# ML estimates for real and hypothetical materials (not calculations)

Bi3RbK2O6 (P21212, No. 18) by ML-r2SCAN with spin–orbit coupling -> valence spin splitting 1.12 meV